Surrogate-model predictions

- ordered crystalline InGaZnO4 in P2/m, interstitial arsenic diffusion, singly positive: surrogate r²SCAN migration barrier 0.82 eV
- wurtzite BeO in P63mc, interstitial platinum diffusion, net charge 0: ML-HSE06 migration barrier 1.07 eV
- Y2O3 in Ia-3, F migration by the interstitial mechanism, bixbyite, charge +1: surrogate r²SCAN migration barrier 2.09 eV
- tetragonal ZrO2 in P42/nmc, interstitial silicon diffusion, net charge 0: ML-predicted r²SCAN migration barrier 1.31 eV
- ordered zinc blende SiGe in F-43m, interstitial bismuth diffusion, singly positive: ML-predicted r²SCAN migration barrier 1.37 eV
- monoclinic HfO2 in P21/c, interstitial iron diffusion, doubly positive: surrogate HSE06 migration barrier 3.38 eV
- BN in F-43m, Be migration by the vacancy mechanism, zinc-blende, on B's site, paired with a vacancy of B, charge -4: ML-predicted HSE06 migration barrier 3.04 eV
- zinc blende AlAs in F-43m, interstitial cobalt diffusion, net charge 0: estimated r²SCAN migration barrier 0.42 eV
- zinc blende CdTe in F-43m, migration of the La_Cd–V_Cd pair, singly negative: surrogate r²SCAN migration barrier 1.46 eV
- Ge in Fd-3m, Ta migration by the interstitial mechanism, diamond-cubic, charge +2: ML-predicted r²SCAN migration barrier 1.64 eV
- β-Si3N4 in P63/m, interstitial titanium diffusion, net charge 0: ML-predicted r²SCAN migration barrier 0.56 eV
- corundum Al2O3 in R-3c, migration of the Ta_Al–V_Al pair, triply negative: surrogate HSE06 migration barrier 2.77 eV